Machine-learning estimates, not calculations

According to surrogate HSE, Be on C's site next to interstitial O in 4H-SiC (P63mc) has an Eb (Be_C^{1+} + O_i^{1+} -> (Be_C–O_i)^{2+}, energy released on pairing) of 3.11 eV. According to surrogate HSE, Ca on Ga's site next to interstitial Cr in β-Ga2O3 (C2/m) (remark: shallow levels aren't counted) has a (0/1+) level relative to the valence band maximum of 3.24 eV. According to estimated HSE, a complex of strontium incorporated on the aluminum sublattice and yttrium incorporated on the aluminum sublattice in rhombohedral perovskite lanthanum aluminate (remark: shallow levels aren't counted) has a (1−/0) level relative to the valence band maximum of 0.73 eV. According to ML-predicted HSE, a complex of gallium incorporated on the oxygen sublattice and indium incorporated on the zirconium sublattice in m-zirconia (remark: shallow levels aren't counted) has a (3−/2−) level relative to the valence band maximum of 4.28 eV.